Crystal & Symmetry & Case & Theory & Hydrogen adsorption energy calculated with the r²SCAN functional [eV] \\
\hline
Sc6Co2Si & Immm & (051) surface & ML-r2SCAN meta-GGA & -1.23 \\